amorphous Y0.7La0.3O1.5 on top of Ga2AsP by ML-r2SCAN with hybrid band edges (remark: a learned potential made the glass; this method failed a lab check) -> electron barrier 1.38 eV
amorphous Si0.9Nd0.1O1.95 on top of SiGe3 by ML-r2SCAN with hybrid band edges (remark: a learned potential made the glass; this method failed a lab check; 4f levels left out) -> electron barrier 3.70 eV
amorphous Y0.7La0.3O1.5 on top of 1L WS2 by ML-r2SCAN with hybrid band edges (remark: a learned potential made the glass; this method failed a lab check) -> electron barrier 3.27 eV
amorphous Ta0.8B0.2O2.3 on top of AlGaAs2 by ML-r2SCAN with hybrid band edges (remark: a learned potential made the glass; this method failed a lab check) -> electron barrier 0.39 eV